Machine-learning estimates for real and hypothetical materials:

Task: estimate the ML-r2SCAN+rVV10 with HSE06 band edges result for the NaCl(001)–Ag(001) interface.
Answer: electron barrier 2.63 eV

Task: estimate the ML-r2SCAN result for amorphous Fe71Co13B7Ti9 (remark: a learned potential made the glass; the modulus is about 15% above a fully relaxed glass's).
Answer: Young's modulus 146 GPa

Q: What does ML-HSE06 give for orthorhombic MnRh₂IrO₈ in Cmmm, orthorhombic?
A: The estimated band gap is 0.00 eV.

Q: What does ML-r2SCAN+rVV10 give for amorphous In68Sn26Mg6 oxide (remark: a learned potential made the glass)?
A: The Young's modulus is 114 GPa.

Q: What does ML-r2SCAN give for trigonal LiNi₂Ge₂IO₁₁ in P312, trigonal?
A: The electron effective mass is 3.4 m_e.

Q: What does ML-r2SCAN+rVV10 give for YPt₃(100) (Pm-3m) covered by Ir(110) (Fm-3m) (remark: this method failed a lab check)?
A: The work of separation is 4.88 J/m².

Task: estimate the ML-r2SCAN+rVV10 with HSE06 band edges result for single-layer BiOCl/Ni(100) (remark: this method failed a lab check).
Answer: electron barrier -0.33 eV

Task: estimate the ML-r2SCAN result for orthorhombic ZrSAs in Pnma, orthorhombic.
Answer: formation energy -1.34 eV/atom

Q: What does ML-r2SCAN give for trigonal YAl₂Ge₂ in P-3m1, trigonal (remark: without LO-TO splitting)?
A: The highest zone-center phonon is 300 cm-1.

Q: What does ML-r2SCAN give for Rb2ZrO3 in C2/m?
A: The formation energy is -2.65 eV/atom.

Q: What does ML-r2SCAN give for monoclinic Ga₉Ge₂SiBiAs₅(001) in Cm, monoclinic?
A: The adsorption energy of H2O by r2SCAN is -0.60 eV.

Q: What does ML-HSE06 give for monoclinic Ca₂ScRuO₆ in P2₁/c, monoclinic?
A: The estimated band gap is 2.26 eV.

Q: What does ML-r2SCAN give for cubic CsAgSn₁₇Au₃ in F-43m, cubic?
A: The estimated band gap is 0.00 eV.

Q: What does ML-BEEF-vdW, on RPBE's structures give for tetragonal VWPt₁₄(001) in P4/mmm, tetragonal?
A: The adsorption energy of O by BEEF-vdW is 1.25 eV.

Q: What does ML-r2SCAN+U give for orthorhombic LuNi₂O₅ in Pbam, orthorhombic (300 K)?
A: The isotopically pure lattice thermal conductivity is 10.4 W/(m K).

Task: estimate the ML-r2SCAN+rVV10 with HSE06 band edges result for single-layer BiOI/Y(10-10) (remark: this method failed a lab check).
Answer: electron barrier -0.72 eV